ML-r²SCAN+rVV10 and r²SCAN predicts that KScTe<sub>3</sub>Zn (#63) has a binding energy of the hole polaron of 25.6 meV.